These calculated values have been blurred a little, so none is exact.

Our approximate r2SCAN meta-GGA estimate of the ΔE vs. main interface site (Si site, Si0.5Ge0.5 atomic layer 1) for the Si0.5Ge0.5/Si(110) heterostructure with an interfacial Ge or Si atom replaced by Ga (1.19×10¹⁴ per cm²) (remark: the alloy is an ordered stand-in) is 0.07 eV.
Using approximate r2SCAN (VASP, relaxed), we find that the segregation energy with respect to a bulk site for the amorphous Pt0.50Si0.50 contact to Si with Ga substituted for Si at film site 10 (neighbours: 5 Pt, sample 3) is about -1.23 eV.
The interfacial segregation energy relative to bulk GaAs that approximate HSE06 hybrid DFT assigns to substitutional Cd on the Al or Ga site at the AlAs/GaAs(001) heterointerface (1.56×10¹⁴ per cm²) is 0.1 eV.
In approximate r2SCAN (VASP, relaxed), the change in n-type Schottky barrier height associated with As for Si in plane 4 (site 1, with 4 Si as neighbours) at a contact of amorphous Ti0.50Si0.50 on Si, sample 1 is -0.52 eV.
Question: For the CdTe(110) [F-43m]/CaHCl(001) [P4/nmm] interface, what is the separation work in approximate r2SCAN+rVV10? Answer: 0.3 J/m^2.
The table lists the approximate r2SCAN meta-GGA E_rel (lowest found at r = 4.64 Å, q = 0, zero at the nearest pair) for the vacancy–C complex (V_{O}–C_{O}) in bixbyite indium sesquioxide (No. 206) as about 1.9 eV.
When Ti2AlC(0001) [P63/mmc] deposited on ZnSnP2(110) [I-42d] (remark: this method failed a lab check: a barrier's change between two metals on one substrate) is treated with approximate r2SCAN+rVV10 with HSE06 band edges, the n-type barrier height is about 0.73 eV.
Question: For O in an interfacial interstitial site of the Ge-on-Si(110) heterostructure (0.8×10¹⁴ per cm²), what is the segregation energy from bulk Si in approximate r2SCAN meta-GGA? Answer: 0.0 eV.
If approximate PBE0 is used for the vacancy–Y complex (V_{Ca}–Y_{Ca}) in calcium difluoride (No. 225), the resulting E(0/1-) - E_VBM is about 2.0 eV.
With exchange and correlation described by approximate HSE06 hybrid DFT, the migration barrier in all three dimensions for Si hopping between interstitial positions in zinc(II) sulfide (No. 216, zinc-blende, neutral charge state) (remark: At the highest saddle the closed shell isn't the lowest electronic state) is about 0.94 eV.
The approximate PBE0 number for the E_CBM - E(1+/1-) of F incorporated on the O sublattice (F_{O}) in rock-salt magnesia (remark: at or just beyond a band edge in HSE06) is 0.4 eV.
The entry for MoTeSe on WS2 (remark: this method failed a lab check: barrier for holes) records the approximate r2SCAN+rVV10 with HSE06 band edges valence band step from MoTeSe to WS2 as about 0.1 eV.
Within approximate r2SCAN+rVV10 with HSE06 band edges, the conduction band step from GaP to ZnTe for a ZnTe(110) [F-43m]/GaP(110) [F-43m] heterostructure comes to about -0.43 eV.
The predicted dopant energy in bulk In0.5Al0.5P relative to bulk In0.5Ga0.5P for an interfacial B impurity occupying the Al, Ga or In site in the In0.5Al0.5P-on-In0.5Ga0.5P(001) heterostructure (1.55×10¹⁴ per cm²), using approximate r2SCAN meta-GGA, is 0.19 eV.
Checked the approximate HSE06 hybrid DFT E(0/1-) - E_VBM for the vacancy–N complex (V_{O}–N_{O}) in monoclinic hafnium dioxide and got 4.5 eV.
In the approximate r2SCAN+rVV10 with HSE06 band edges description of Imma Zn2SnO4(100) [spinel (110)] on Pnma YF3(010), the conduction band step from YF3 to Zn2SnO4 is -3.50 eV.
Here the association energy for neutral defects (isolated defects minus complex) for the H–As complex (H_{i}–As_{B}) in cubic boron monoarsenide (No. 216) is given by approximate HSE06 hybrid DFT as 1.97 eV.
Estimated E(1+/0) - E_VBM for Mg on Ga's site next to Si on Ga's site in beta-Ga2O3 (C2/m) (approximate r2SCAN meta-GGA): 0.20 eV.
